{"compound": "In0.1875Al0.625Ga0.1875As0.375P0.625/In0.25Ga0.75As0.125P0.875 heterostructure, strained to In0.5Ga0.5As (001)", "method": "ML-HSE06 + spin-orbit coupling", "remark": "this method failed a lab check", "hole barrier from In0.1875Al0.625Ga0.1875As0.375P0.625 into In0.25Ga0.75As0.125P0.875 [eV]": -0.3}
{"compound": "Al0.875In0.125As/In0.25Al0.25Ga0.5As0.0625P0.9375 heterostructure, strained to GaAs (001)", "method": "ML-HSE06 + spin-orbit coupling", "remark": "this method failed a lab check", "hole barrier from In0.125Al0.875As into In0.25Al0.25Ga0.5As0.0625P0.9375 [eV]": 0.1}
{"compound": "AlSb/Ga0.375In0.625As heterostructure, strained to InAs (001)", "method": "ML-HSE06 + spin-orbit coupling", "remark": "this method failed a lab check", "hole barrier from AlSb into In0.625Ga0.375As [eV]": 0.1}
{"compound": "In0.1875Al0.6875Ga0.125N/Mg0.375Cd0.0625Zn0.5625O heterostructure, strained to ZnO (0001)", "method": "ML-HSE06 + spin-orbit coupling", "remark": "this method failed a lab check", "hole barrier from In0.1875Al0.6875Ga0.125N into Mg0.375Cd0.0625Zn0.5625O [eV]": 0.0}
{"compound": "Al0.5In0.5As/Zn0.1875Cd0.3125Mg0.5Se heterostructure, strained to InP (001)", "method": "ML-HSE06 + spin-orbit coupling", "remark": "this method failed a lab check", "hole barrier from In0.5Al0.5As into Zn0.1875Cd0.3125Mg0.5Se [eV]": 1.1}
{"compound": "Ga0.5In0.5P/Ga0.25In0.75P heterostructure, strained to Al0.0625Ga0.9375Sb (001)", "method": "ML-HSE06 + spin-orbit coupling", "remark": "this method failed a lab check", "hole barrier from In0.5Ga0.5P into In0.75Ga0.25P [eV]": 0.1}
{"compound": "Al0.5625Ga0.4375As0.6875P0.3125/Ga0.5Al0.5P heterostructure, strained to Al0.6875Ga0.3125As (001)", "method": "ML-HSE06 + spin-orbit coupling", "remark": "this method failed a lab check", "hole barrier from Al0.5625Ga0.4375As0.6875P0.3125 into Al0.5Ga0.5P [eV]": 0.2}
{"compound": "Hg0.125Cd0.875S0.6875Se0.25Te0.0625/MgSe0.3125S0.6875 heterostructure, strained to InP0.75Sb0.25 (001)", "method": "ML-HSE06 + spin-orbit coupling", "remark": "this method failed a lab check", "hole barrier from Hg0.125Cd0.875S0.6875Se0.25Te0.0625 into MgS0.6875Se0.3125 [eV]": 0.8}